Machine-learning estimates, not calculations

According to surrogate HSE06, phosphorus incorporated on the nitrogen sublattice adjacent to chromium in an interstitial position in w-AlN has an E_bind for (P(N)–Cr(i))^{+} formed from P(N)^{0} + Cr(i)^{+} (positive = bound) of 0.42 eV.
At the ML-HSE06 level, tin diffusing interstitially in zincblende CdTe in F-43m (+4 charge state) shows a migration barrier of 1.38 eV.
At the ML-estimated HSE06 level, sodium incorporated on the hafnium sublattice adjacent to niobium incorporated on the hafnium sublattice in m-HfO2 shows an E_bind for neutral pair from neutral constituents (positive = bound) of 3.31 eV.
At the ML-HSE06 level, nitrogen incorporated on the oxygen sublattice adjacent to copper in an interstitial position in argutite (GeO2) shows an E_bind for (N(O)–Cu(i))^{0} formed from N(O)^{-} + Cu(i)^{+} (positive = bound) of 1.12 eV.
At the estimated HSE06 level, interstitial Be next to interstitial F in diamond cubic Si in Fd-3m shows an E_bind for (Be(i)–F(i))^{-} formed from Be(i)^{0} + F(i)^{-} (positive = bound) of 0.75 eV.
According to ML-estimated HSE06, calcium incorporated on the tungsten sublattice adjacent to niobium incorporated on the tungsten sublattice in 2H-WSe2 has an E_bind for neutral pair from neutral constituents (positive = bound) of 0.54 eV.
According to ML-HSE06, phosphorus incorporated on the oxygen sublattice adjacent to tin incorporated on the aluminum sublattice in α-Al2O3 in R-3c (remark: shallow levels aren't counted) has a (4+/5+) level relative to the valence band maximum of 0.27 eV.
According to ML-predicted r²SCAN, palladium diffusing interstitially in hexagonal BN in P6_3/mmc (+1 charge state) has a migration barrier of 0.29 eV.